Estimates, from a fitted model

For each compound: ML-estimated energy gap [eV]; ML-estimated static dielectric constant ε(0); ML-estimated enthalpy of formation [eV/atom]
Cs3.68Rb0.32CuSb2Cl12 = 1.23 8.8 -1.55
HLaW2O6 = 1.23 16.9 -2.38
FeTe0.8Se1.2 (Pnnm, #58) = 0.62 25.3 -0.29
K3FeCo15Se25 = 0.38 14.4 -0.47
TlBiSe0.95O0.05S = 0.25 136 -0.38
O5SrVY (P21/c, #14) = 3.01 13.8 -3.26
SnSe0.15S0.85O4 = 4.26 12.7 -1.58
Sr2DyTe5In = 1.39 15.9 -1.41
Eu4Ge3Te9Br2 (P63, #173) = 1.18 13.4 -1.09
GeS0.1Se0.9 = 1.21 21.9 -0.28
SnCdSrS4 (Ama2, #40) = 2.71 10.5 -1.14
SrAlSi0.9Ge0.1H = 0.60 18.9 -0.48
InP0.99Sb0.01 = 1.33 12.7 -0.35
CdKSb = 0.33 15.0 -0.46
BiNbCa2O6 = 3.07 43.1 -2.71
Rb3Er2Cl9 = 6.55 6.9 -2.51
HoP4.25As0.75O14 = 6.39 6.4 -2.57
BeSr2As2 = 1.42 14.9 -1.02
HgTiSe3 = 0.68 34.3 -0.80
AgGaGe4SeS8 = 2.30 9.4 -0.50
InO6RbS2 = 4.79 7.5 -1.69
Mg0.8Zn0.2Se = 3.66 7.3 -1.37
MoZn3Se2O10 = 4.14 9.3 -1.54
CsSe = 2.04 6.8 -1.15